C8H6FNO(30-2) surface (space group P2_1), from the bulk band edges | ML-HSE06 hybrid DFT | E_vac − E_VBM 6.35 eV
Pb2ZrTiO6 (space group R3m), Co on Zr's site | ML-HSE06 hybrid DFT (remark: further charges may be stable) | (0/-1) thermodynamic transition level above the valence band edge 0.41 eV
NbP3O10 (space group P4/n) | ML-r²SCAN+U | estimated VBM–CBM gap 3.63 eV
Au(111) grown on Ru(10-10) | ML-r²SCAN+rVV10 (remark: this method failed a lab check) | interfacial work of separation 3.44 J/m2
LiIn7Ge8O24 (space group P-31m) | ML-r²SCAN, without spin-orbit coupling, averaged at 300 K, over all directions | direction-averaged hole mass 2.29 m_e
CsCr5S8 (space group C2/m) | ML-r2SCAN meta-GGA (remark: without LO-TO splitting) | maximum zone-center phonon frequency (no LO-TO splitting) 378 cm⁻¹
MgZnMo2N4(0001) surface (space group P-3m1) | ML-r2SCAN meta-GGA | E_vac − E_VBM 4.02 eV
monoclinic cadmium metasilicate | ML-r2SCAN meta-GGA | conduction-band effective mass 0.40 m_e
C12H11BrN2O (space group P-1) | ML-HSE06 hybrid DFT | estimated VBM–CBM gap 3.75 eV
Al2Ga14CuSn8Pd7 (space group P2_1/m) | ML-r²SCAN, quasi-harmonic to first order | direction-averaged linear expansion coefficient αL(300 K) computed with the r2SCAN functional 15.3 ×10⁻⁶ K⁻¹
a-HfO2 with a crystalline HfMoC2 metal gate | ML-r2SCAN meta-GGA (remark: a learned potential made the glass) | unrelaxed W_sep 1.99 J/m2
a-ZrO2 with a Ti3Sb metal gate | ML-r2SCAN meta-GGA (remark: a learned potential made the glass; this method failed a lab check) | metal gate effective work function 3.74 eV
BaHf0.75Ti0.25O3/BaSn0.5Ti0.5O3 heterojunction (substrate: LaSc0.25In0.75O3(001)) | an ML model of a dielectric-dependent hybrid + spin-orbit coupling (remark: this method failed a lab check) | Ec(BaSn0.5Ti0.5O3) - Ec(BaHf0.75Ti0.25O3) 0.16 eV
Mn7Mo3O20 (space group Cm) | ML-r2SCAN meta-GGA | B0 80 GPa
C24H30P8O6Se2 (space group P-1) | ML-r²SCAN+rVV10 | conduction-band effective mass 4.1 m_e
SrGdAgSe2S(021) surface (space group Cmcm), from the bulk band edges | ML-HSE06 hybrid DFT | E_vac − E_VBM 5.98 eV
La4YPd2Rh2(041) surface (space group Cmmm) | ML-r2SCAN meta-GGA | WF 2.69 eV
CeHf2N4 (space group Pnma) | ML-r2SCAN meta-GGA | B0 207 GPa
MoSb2S (space group P4/nmm) | ML-r2SCAN meta-GGA | E_f -0.21 eV per atom
ruthenium tetraphosphide (space group P-1), Si_P | ML-r²SCAN with HSE06 band edges (remark: further charges may be stable) | (0/-1) thermodynamic transition level above the valence band edge 0.23 eV
KRu(AsO4)2 (space group R-3) | ML-r2SCAN meta-GGA | conduction-band effective mass 5.0 m_e
CaAgGa (space group P-6m2) | ML-PBEsol + spin-orbit coupling | ρ(300 K) 19.4 μΩ cm
Ge21P6Te12Se61 glass | ML-r²SCAN with HSE06's shift (remark: a learned potential made the glass; this method failed a lab check) | estimated optical band gap Eg from the Tauc plot 1.44 eV
SrThP2 (space group I41/amd) | ML-r²SCAN+rVV10 (remark: without LO-TO splitting) | maximum zone-center phonon frequency (no LO-TO splitting) 262 cm⁻¹